Estimates for ideal, clean interfaces

According to estimated r²SCAN+rVV10, the cubic SrF2(111)/orthorhombic TlI(010) interface has a work of separation of 0.25 J/m².